Compound & Symmetry & Case & Theory & Remark & Result \\
\hline
Ag₃Au₅S₄ & R3̄m, #166 & lithium incorporated on the gold sublattice (Li_Au) & ML-HSE & further charges may be stable & transition level above valence band (0/-1) 1.46 eV \\
Cs₂ZrW₃O₁₂(100) surface & C2, #5 & - & ML-r2SCAN+rVV10 & - & surface energy 0.74 J/m² \\
CuAu (101) coating on HfO₂ (100) (polar orthorhombic hafnia type) & - & - & ML-r2SCAN+rVV10 with HSE06 band edges & - & electron barrier 2.03 eV \\
Cr₂AgTe₅Pd₆ & Pmmn, #59 & - & ML-GGA-PBEsol & - & phonon-limited resistivity at 300 K 79 μΩ cm \\
I4̄2d CuInS₂ (101) on top of P6₃/mmc WS₂ (0001) & - & - & ML-r2SCAN+rVV10 & this method failed a lab check & work of separation 0.22 J/m² \\
amorphous Ta77Al23 oxide & - & - & ML-r2SCAN with HSE06's shift & a learned potential made the glass; this method failed a lab check & estimated Tauc gap 4.76 eV \\
Bi₄V₂O₁₁ & P1̄, #2 & - & ML-r²SCAN & - & shear modulus 30.6 GPa \\
CuSbS2 & Pnma & (210) surface, from the bulk band edges & ML-HSE & - & ionization energy 5.51 eV \\
R-3 MgPSe3(0001) on P63/m AcCl3(10-10) & - & - & ML-r2SCAN+rVV10 with HSE06 band edges & - & valence offset (film less substrate) 1.90 eV \\
AcAs₃O₉ & C222₁, #20 & - & ML-r²SCAN & - & electron effective mass 0.53 electron masses \\
a-Co₀.₆₇Hf₀.₁₆B₀.₁₇ & - & - & ML-r²SCAN & a learned potential made the glass & formation energy -0.11 eV/atom \\
silver tin diselenide & R3̄m, #166 & - & ML-r²SCAN & - & bulk modulus 67 GPa \\
Sc₃SiSe(001) surface & P2₁/m, #11 & - & ML-r²SCAN & - & work function 3.09 eV \\
SnTe2 & P212121 & - & ML-HSE & - & electronic permittivity 10.5 \\
Si2MnGaN & P4/mmm & - & ML-r²SCAN & - & estimated band gap 0.00 eV \\
TiNi₂P₁₀SO₃₂(211) surface & I4̄, #82 & - & ML-r2SCAN+U & - & ionization energy 8.15 eV \\
Zn₃(HAsO₄)(SeO₃)₂·H₂O & P1̄, #2 & - & ML-r²SCAN & - & estimated band gap 4.44 eV \\
RbAl₃SiSb₂ & Ama2, #40 & temperature: 300 & ML-r²SCAN & - & mean lattice thermal conductivity with one isotope of each element at 300 K by the Boltzmann equation in r2SCAN 1.43 W/(m K) \\
Y6HfTi2Se6S3 & C2221 & - & ML-r²SCAN & - & estimated band gap 0.00 eV \\
rubidium indium pyrophosphate & Pnna, #52 & - & ML-r²SCAN & - & formation energy -2.39 eV per atom \\
Cs₂SnAs₂Se₆ & P3̄m1, #164 & - & ML-r2SCAN+rVV10 & - & electron effective mass 0.265 electron masses \\
Li7TiSi7AgO20 & P-1 & - & ML-r²SCAN & - & static dielectric constant 8.0 \\
rhodium ditelluride & P2₁/c, #14 & nitrogen incorporated on the tellurium sublattice (N_Te) & ML-r2SCAN with HSE06 band edges & further charges may be stable & transition level above valence band (0/-1) 0.17 eV \\
calcium metaniobate(011̄1) surface & P3̄, #147 & - & ML-r2SCAN+U & - & ionization energy 7.52 eV \\